Output of a DFT surrogate for possibly hypothetical materials (not simulated directly):

Q: What does ML-r2SCAN+rVV10 give for monolayer HfSe2 on AuIn2(111)?
A: The work of adhesion W_adh for rigid separation is 0.5 J m⁻².

Task: estimate the ML-r2SCAN+rVV10 result for 1L-PtS2 on a Mg (0001) electrode.
Answer: work of adhesion W_adh for rigid separation 2.0 J m⁻²

Q: What does ML-r2SCAN+rVV10 give for monolayer PtSe2 on Re(0001)?
A: The work of adhesion W_adh for rigid separation is 1.7 J m⁻².

Task: estimate the ML-r2SCAN+rVV10 result for monolayer SnS2 on RuAl(110).
Answer: work of adhesion W_adh for rigid separation 5.9 J m⁻²

Task: estimate the ML-r2SCAN+rVV10 result for 1L-MoSi2N4 on a Re (0001) electrode.
Answer: work of adhesion W_adh for rigid separation 0.5 J m⁻²

Q: What does ML-r2SCAN+rVV10 give for 1L-phosphorene on an Al (110) electrode?
A: The work of adhesion W_adh for rigid separation is 0.9 J m⁻².

Q: What does ML-r2SCAN+rVV10 give for monolayer GeS on Cr(110)?
A: The work of adhesion W_adh for rigid separation is 4.6 J m⁻².

Q: What does ML-r2SCAN+rVV10 give for 1L-SnSe2 on a W (100) electrode?
A: The work of adhesion W_adh for rigid separation is 6.6 J m⁻².